Machine-learning estimates, not calculations

compound	system	functional	E_bind (EF at midgap, energy released on pairing) [eV]
hexagonal gallium mononitride	O(N)-Y(Ga) pair	estimated HSE06	0.45